ordered TlBr0.4Cl0.6 in No. 12 by ML-r2SCAN+rVV10 (remark: without LO-TO splitting) => highest optical phonon frequency at Γ 149 cm^-1
Ba7As6SO18 in No. 9 by ML-r2SCANh (remark: without LO-TO splitting) => highest optical phonon frequency at Γ 881 cm^-1
Ti11BeO20 in No. 2 by ML-r2SCAN+U (remark: without LO-TO splitting) => highest optical phonon frequency at Γ 802 cm^-1
LiCuAsO4 in P212121 by ML-r²SCAN (remark: without LO-TO splitting) => highest optical phonon frequency at Γ 881 cm^-1
Zr2CoPb in P2/m by ML-r²SCAN (remark: without LO-TO splitting) => highest optical phonon frequency at Γ 243 cm^-1
Li2HAsSi4·6H2O in No. 9 by ML-r²SCAN (remark: without LO-TO splitting) => highest optical phonon frequency at Γ 3232 cm^-1
Ga2MgGeSe2S3 in No. 12 by ML-r²SCAN (remark: without LO-TO splitting) => highest optical phonon frequency at Γ 362 cm^-1
ScZrYO5 in No. 36 by ML-r2SCAN+U (remark: without LO-TO splitting) => highest optical phonon frequency at Γ 736 cm^-1
Zn2BaGe2 in No. 139 by ML-r²SCAN (remark: without LO-TO splitting) => highest optical phonon frequency at Γ 207 cm^-1
KGaAs2O7 in P-1 by ML-r2SCANh (remark: without LO-TO splitting) => highest optical phonon frequency at Γ 989 cm^-1
VMgSr2O6 in No. 166 by ML-r²SCAN (remark: without LO-TO splitting) => highest optical phonon frequency at Γ 830 cm^-1
NaDyTi2O6 in Imm2 by ML-r2SCAN+U (remark: without LO-TO splitting) => highest optical phonon frequency at Γ 822 cm^-1
TiHfC in No. 123 by ML-r²SCAN (remark: without LO-TO splitting) => highest optical phonon frequency at Γ 640 cm^-1
CrAs6PS19 in No. 40 by ML-r2SCAN+rVV10 (remark: without LO-TO splitting) => highest optical phonon frequency at Γ 546 cm^-1
SrAs2O6 in No. 62 by ML-r²SCAN (remark: without LO-TO splitting) => highest optical phonon frequency at Γ 844 cm^-1
Mn2Ge2SO7 in No. 12 by ML-r2SCAN+U (remark: without LO-TO splitting) => highest optical phonon frequency at Γ 993 cm^-1